- a-Nb94H6 (3.468 g/cm3): ML-r2SCAN+rVV10 (remark: a learned potential made the glass) Young's modulus 275 GPa
- amorphous Zr56Ni36Te8: ML-r2SCAN meta-GGA (remark: a learned potential made the glass; the modulus is about 15% above a fully relaxed glass's) Young's modulus 80 GPa
- amorphous 71.8TiO2·28.2Y2O3: ML-r2SCAN+rVV10 (remark: a learned potential made the glass) Young's modulus 121 GPa
- Co78Fe9Ta3P10 metallic glass: ML-r2SCAN meta-GGA (remark: a learned potential made the glass; the modulus is about 15% above a fully relaxed glass's) Young's modulus 161 GPa
- Zr89Al11 metallic glass: ML-r2SCAN meta-GGA (remark: a learned potential made the glass; the modulus is about 15% above a fully relaxed glass's) Young's modulus 72 GPa
- amorphous Zn94Ta6 oxide: ML-r2SCAN+rVV10 (remark: a learned potential made the glass) Young's modulus 89 GPa
- amorphous Al76Cr12Y7Zr5 oxide: ML-r2SCAN+rVV10 (remark: a learned potential made the glass) Young's modulus 143 GPa
- a-Y26Si48B26 (2.881 g/cm3): ML-r2SCAN+rVV10 (remark: a learned potential made the glass) Young's modulus 156 GPa
- amorphous 74.7HfO2·14.9Al2O3·10.3MgO: ML-r2SCAN+rVV10 (remark: a learned potential made the glass) Young's modulus 152 GPa
- Fe63Zr20B17 metallic glass: ML-r2SCAN meta-GGA (remark: a learned potential made the glass; the modulus is about 15% above a fully relaxed glass's) Young's modulus 135 GPa
- amorphous Zr70Sc30 oxide: ML-r2SCAN+rVV10 (remark: a learned potential made the glass) Young's modulus 141 GPa
- amorphous Hf62Zr22La16 oxide: ML-r2SCAN+rVV10 (remark: a learned potential made the glass) Young's modulus 131 GPa
- a-Ga10Ge28Sb25P37: ML-r2SCAN+rVV10 (remark: a learned potential made the glass) Young's modulus 56 GPa
- amorphous 74GeO2·26SiO2: ML-r2SCAN+rVV10 (remark: a learned potential made the glass) Young's modulus 48.4 GPa
- a-Ge8Sb2S90: ML-r2SCAN+rVV10 (remark: a learned potential made the glass) Young's modulus 10.6 GPa
- amorphous Si46Y41Ti13 oxide: ML-r2SCAN+rVV10 (remark: a learned potential made the glass) Young's modulus 93 GPa
- amorphous 67ZrO2·33GeO2: ML-r2SCAN+rVV10 (remark: a learned potential made the glass) Young's modulus 114 GPa
- a-Si0.43Zr0.31Y0.26O1.528N0.228: ML-r2SCAN+rVV10 (remark: a learned potential made the glass) Young's modulus 109 GPa
- a-Sn15Ge31Se54: ML-r2SCAN+rVV10 (remark: a learned potential made the glass) Young's modulus 25.7 GPa
- amorphous Si72Na10Ca9La9 oxide: ML-r2SCAN+rVV10 (remark: a learned potential made the glass) Young's modulus 63 GPa
- a-Ti6Si32Te30S32: ML-r2SCAN+rVV10 (remark: a learned potential made the glass) Young's modulus 18.7 GPa
- a-Si27B18C30N25 (2.243 g/cm3): ML-r2SCAN+rVV10 (remark: a learned potential made the glass) Young's modulus 177 GPa
- amorphous Al41Hf21Co20Si18 oxide: ML-r2SCAN+rVV10 (remark: a learned potential made the glass) Young's modulus 122 GPa
- Fe76Al16Hf8 metallic glass: ML-r2SCAN meta-GGA (remark: a learned potential made the glass; the modulus is about 15% above a fully relaxed glass's) Young's modulus 135 GPa